{"formula": "NdZn(110)/Pd(111)", "xc": "ML-r²SCAN+rVV10", "contact potential [eV]": -1.94}
{"formula": "hexagonal La(0001)/FeSn2(101)", "xc": "ML-r²SCAN+rVV10", "contact potential [eV]": -0.88}
{"formula": "FePd(001)/Ru(0001)", "xc": "ML-r²SCAN+rVV10", "contact potential [eV]": -0.68}
{"formula": "Cs(110)/SrSn(010)", "xc": "ML-r²SCAN+rVV10", "contact potential [eV]": -0.07}
{"formula": "Fe2B(001)/Fe3Al2Si4(010)", "xc": "ML-r²SCAN+rVV10", "contact potential [eV]": 1.13}
{"formula": "Pbcn Mo2C(010) on P-62m TaN(10-10)", "xc": "ML-r²SCAN+rVV10", "contact potential [eV]": 0.36}
{"formula": "Pm-3n Nb3Pt(100) on P21/m Ir4Si5(001)", "xc": "ML-r²SCAN+rVV10", "contact potential [eV]": -0.39}
{"formula": "Pm-3n Nb3Sn(111) on Fm-3m ThGe(100), fit 2", "xc": "ML-r²SCAN+rVV10", "contact potential [eV]": -0.15}
{"formula": "Pm-3m Ti3AlN(111) on P42/mnm TaO2(100)", "xc": "ML-r²SCAN+rVV10", "contact potential [eV]": 0.22}
{"formula": "Pm-3m Ni3Ge(100) on I4/mmm ZrAl3(001)", "xc": "ML-r²SCAN+rVV10", "contact potential [eV]": 0.81}
{"formula": "P42/mnm MoO2(001) on P-3m1 PtSe2(0001)", "xc": "ML-r²SCAN+rVV10", "contact potential [eV]": -0.74}
{"formula": "NbAs(001)/LaB6(111)", "xc": "ML-r²SCAN+rVV10", "contact potential [eV]": 0.18}